Approximate values from a learned model for materials that may not exist (not first-principles results).

## tetragonal Li$_6$CuSi$_2$Sb$_2$O$_{11}$ in I4cm, T = 300 K
ML-DFT (r2SCAN) results
lattice thermal diffusivity: 0.93 mm²/s

## tetragonal Nb$_2$P in P4/mmm
ML-DFT (r2SCAN) results
magnetic moment: 0.000 μB per atom

## orthorhombic Mg$_4$AgSr$_2$ in Cmmm
ML-DFT (r2SCAN) results
daylight through a 10 nm film: 37.6 %

## hexagonal TmPtIn in P$\bar{6}$2m
ML-DFT (r2SCAN) results
bulk over shear modulus: 3.07

## Pt2CrTiO6 in P-1
ML-r2SCAN+U results
Poisson ratio: 0.318

## NiMoF6 in P312
ML-r2SCAN+U shifted to the HSE06 gap results
refractive index at 589 nm: 1.67

## rhombohedral RbTmO$_2$ (0001)/orthorhombic BaAu$_2$P$_4$ (011)
ML-r2SCAN+rVV10 with HSE06 band edges results
remark: 4f levels left out
conduction offset (film less substrate): 4.13 eV

## rhombohedral In$_7$SnIrO$_8$ in R3, $\mathrm{V_{Ir}}$ defect
ML-r2SCAN with HSE06 band edges results
remark: further charges may be stable
transition level below conduction band (+1/0): 0.11 eV